# Surrogate-model predictions (not calculations)

With ML-r²SCAN+rVV10 with HSE06 band edges, we obtain for a palmierite-type Ba$_{3}$P$_{2}$O$_{8}$ (0001)/scheelite CaWO$_{4}$ (001) junction a valence band offset E$_{v}$(film) − E$_{v}$(substrate) of 2.06 eV.
With ML-r2SCAN, we obtain for Ca3CuAu [C2/m] a plasma frequency of 3.33 eV.
With ML-r2SCAN, we obtain for HfPd$_{3}$ on top of GaAs (110) a specific interfacial energy of 1.15 J m-2.
Calculations on trigonal Pd$_{2}$In$_{2}$Al [P$\bar{3}$m1] with ML-r2SCAN yield an estimated band gap E$_{g}$ of 0.00 eV.
With ML-HSE06, we obtain for tetragonal LaTm$_{3}$Pa$_{4}$O$_{16}$ [P$\bar{4}$m2] (remark: 4f levels left out) an estimated band gap E$_{g}$ of 4.42 eV.
With ML-r2SCAN, we obtain for tetragonal GaCo$_{2}$Pt$_{9}$ [P4/mmm] a formation enthalpy of -0.23 eV atom⁻¹.
With ML-r2SCAN, we obtain for triclinic Y$_{2}$Zn$_{2}$TaN$_{5}$ [P1] a CBM effective mass of 0.77 m0.
Calculations on Br on Se's site in BaSe3 [P-421m] with ML-HSE06 (remark: further charges may be stable) yield a charge-state transition level (+/0) referenced to the VBM of 0.80 eV.
Calculations on Sc4Ru2In5 [P2/m] with ML-r²SCAN, from the Fermi surface yield a ⟨ħω_p⟩ of 3.88 eV.
With ML-r²SCAN+rVV10, we obtain for the triclinic P$_{2}$Br$_{4}$ (1$\bar{2}$2) surface [P$\bar{1}$] a surface energy γ of 0.13 J m-2.
Calculations on monoclinic Pb$_{2}$S$_{5}$ [C2] with ML-r²SCAN+rVV10 yield an effective mass of a hole (m*$_{h}$) of 0.66 m0.
With ML-r²SCAN+rVV10 with HSE06 band edges, we obtain for the Sb (0001)–KCl (110) interface an n-type barrier height of 3.51 eV.